Surrogate-model predictions

Task: estimate the estimated HSE06 result for the B_Hf-Ti_Hf pair in m-HfO2 (remark: shallow levels aren't counted).
Answer: thermodynamic -1/-2 level above the valence band 3.97 eV

Q: What does ML-predicted HSE06 give for Be occupying one Zr site immediately neighbouring the Zr vacancy in ZrSiO4 (I41/amd) (remark: shallow levels aren't counted)?
A: The thermodynamic charge transition level (-3/-4) from the valence band is 2.24 eV.

Q: What does ML-estimated HSE06 give for Zn at a site normally held by Zr next to substitutional Mg on the Zr site in monoclinic ZrO2 (remark: shallow levels aren't counted)?
A: The thermodynamic 0/-1 level above the valence band is 1.15 eV.

Q: What does ML-estimated HSE06 give for the B_Mo-Ti_Mo pair in bulk 2H-MoS2 (remark: shallow levels aren't counted)?
A: The ε(-1/-2) above the valence band maximum is 0.61 eV.

Q: What does ML-estimated HSE06 give for Na at a site normally held by Ga immediately neighbouring the As_N substitutional defect in wurtzite GaN (remark: shallow levels aren't counted)?
A: The E(+1/0) − E_VBM is 0.89 eV.

Q: What does surrogate HSE06 give for a complex of S in place of one As atom and a B vacancy in cubic BAs (F-43m) (remark: shallow levels aren't counted)?
A: The 0/-1 level, VBM-referenced is 0.72 eV.

Task: estimate the surrogate HSE06 result for the O-on-Ge substitution directly beside In at a site normally held by Ge in germanium (remark: shallow levels aren't counted).
Answer: +1/0 charge-state transition energy above the VBM 0.42 eV

Q: What does ML-HSE06 give for a nearest-neighbor pair of Ti in place of one Si atom and substitutional Cl on the C sublattice in 4H-SiC (remark: shallow levels aren't counted)?
A: The thermodynamic +2/+1 level above the valence band is 2.09 eV.

Q: What does surrogate HSE06 give for Zr on Al's site next to interstitial Cu in α-Al2O3 (remark: shallow levels aren't counted)?
A: The -1/-2 level relative to the VBM is 7.75 eV.

Task: estimate the ML-estimated HSE06 result for the Ge_W-Ni_W pair in 2H-WSe2 (remark: shallow levels aren't counted).
Answer: thermodynamic -1/-2 level above the valence band 0.77 eV

Task: estimate the estimated HSE06 result for Se at an O site next to a Zr_Al substitution in rhombohedral perovskite LaAlO3 (remark: shallow levels aren't counted).
Answer: transition level above valence band (+3/+1) 1.23 eV

Task: estimate the surrogate HSE06 result for In on Si's site next to Pd on Si's site in Si-I (remark: shallow levels aren't counted).
Answer: +1/0 level, VBM-referenced 0.45 eV

Task: estimate the surrogate HSE06 result for the 1NN complex of a vacancy on the O sublattice with C occupying one O site in alpha-quartz GeO2 (remark: shallow levels aren't counted).
Answer: +1/0 level relative to the VBM 2.73 eV

Q: What does ML-predicted HSE06 give for one K atom in place of a host Al atom as a nearest neighbour of O at a site normally held by N in wurtzite AlN (remark: shallow levels aren't counted)?
A: The ε(0/-1) − E_V is 1.43 eV.

Q: What does ML-HSE06 give for the Ni_i defect directly beside La substituting for In in bixbyite In2O3 (remark: shallow levels aren't counted)?
A: The transition level for +2/+1 relative to the VBM is 2.1 eV.

Q: What does estimated HSE06 give for As on the O sublattice immediately neighbouring the Al-on-Ga substitution in monoclinic Ga2O3 (remark: shallow levels aren't counted)?
A: The energy of the 0/-1 transition above the valence band top is 2.67 eV.